Task: estimate the ML-r²SCAN result for Ga2Ir2Sn intermetallic [C2/c].
Answer: volume-normalized absorption cross section of a small nanosphere in water (400–700 nm) 13.0 μm²/μm³

Q: What does ML-r²SCAN give for the yttrium germanide Y3Ge7 [Cmmm]?
A: The volume-normalized absorption cross section of a small nanosphere in water (400–700 nm) is 13.5 μm²/μm³.

Q: What does ML-r²SCAN give for ZrRhPtNi intermetallic [Pmmm]?
A: The volume-normalized absorption cross section of a small nanosphere in water (400–700 nm) is 6.70 μm²/μm³.

Task: estimate the ML-r²SCAN result for Ni2HfZr intermetallic [P4/mmm].
Answer: volume-normalized absorption cross section of a small nanosphere in water (400–700 nm) 16.8 μm²/μm³

Q: What does ML-r²SCAN give for Sc4Ru7Cu6 intermetallic [Im-3m]?
A: The volume-normalized absorption cross section of a small nanosphere in water (400–700 nm) is 12.0 μm²/μm³.

Task: estimate the ML-r²SCAN result for Th2GeSi [Amm2].
Answer: volume-normalized absorption cross section of a small nanosphere in water (400–700 nm) 13.9 μm²/μm³

Q: What does ML-r²SCAN+rVV10 give for the gadolinium iridium oxide Gd4Ir2O [R-3m]?
A: The volume-normalized absorption cross section of a small nanosphere in water (400–700 nm) is 16.2 μm²/μm³.

Task: estimate the ML-r²SCAN+rVV10 result for the gold tin sulfide Au4SnS5 [I4/m].
Answer: volume-normalized absorption cross section of a small nanosphere in water (400–700 nm) 15.8 μm²/μm³

Q: What does ML-r²SCAN give for Cr7Fe intermetallic [Im-3m]?
A: The volume-normalized absorption cross section of a small nanosphere in water (400–700 nm) is 8.15 μm²/μm³.

Q: What does ML-r²SCAN give for HfMn4Pd intermetallic [F-43m]?
A: The volume-normalized absorption cross section of a small nanosphere in water (400–700 nm) is 13.8 μm²/μm³.

Q: What does ML-r²SCAN give for HfTiRuCu intermetallic [F-43m]?
A: The volume-normalized absorption cross section of a small nanosphere in water (400–700 nm) is 13.7 μm²/μm³.

Q: What does ML-r²SCAN give for Si3Ni2Pd2As4 [Pm]?
A: The volume-normalized absorption cross section of a small nanosphere in water (400–700 nm) is 10.1 μm²/μm³.

Task: estimate the ML-r²SCAN result for Se3Mo5 [P2/m].
Answer: volume-normalized absorption cross section of a small nanosphere in water (400–700 nm) 8.40 μm²/μm³

Task: estimate the ML-r²SCAN result for LiRuGa intermetallic [Pm].
Answer: volume-normalized absorption cross section of a small nanosphere in water (400–700 nm) 16.1 μm²/μm³

Task: estimate the ML-r²SCAN result for VPt2Al4 intermetallic [R-3m].
Answer: volume-normalized absorption cross section of a small nanosphere in water (400–700 nm) 16.4 μm²/μm³

Q: What does ML-r²SCAN give for Ti4Pd2Zn3 intermetallic [C2/m]?
A: The volume-normalized absorption cross section of a small nanosphere in water (400–700 nm) is 15.7 μm²/μm³.

Task: estimate the ML-r²SCAN result for Ni3Nb5 [P2/m].
Answer: volume-normalized absorption cross section of a small nanosphere in water (400–700 nm) 11.2 μm²/μm³

Task: estimate the ML-r²SCAN result for MgAg2Co [Fm-3m].
Answer: volume-normalized absorption cross section of a small nanosphere in water (400–700 nm) 19.6 μm²/μm³

Q: What does ML-r²SCAN give for ScPt4Ag intermetallic [F-43m]?
A: The volume-normalized absorption cross section of a small nanosphere in water (400–700 nm) is 13.2 μm²/μm³.

Task: estimate the ML-r²SCAN result for YZn6In intermetallic [Pmm2].
Answer: volume-normalized absorption cross section of a small nanosphere in water (400–700 nm) 9.4 μm²/μm³

Q: What does ML-r²SCAN give for Zn2Ti9Bi intermetallic [P4/mmm]?
A: The volume-normalized absorption cross section of a small nanosphere in water (400–700 nm) is 15.3 μm²/μm³.

Q: What does ML-r²SCAN give for LaPd2ZnGa intermetallic [I-4m2]?
A: The volume-normalized absorption cross section of a small nanosphere in water (400–700 nm) is 25.4 μm²/μm³.

Q: What does ML-r²SCAN give for Zr2NiCu8 intermetallic [P4/mmm]?
A: The volume-normalized absorption cross section of a small nanosphere in water (400–700 nm) is 15.3 μm²/μm³.

Task: estimate the ML-r²SCAN result for Ni8SnTi2 [P3m1].
Answer: volume-normalized absorption cross section of a small nanosphere in water (400–700 nm) 10.8 μm²/μm³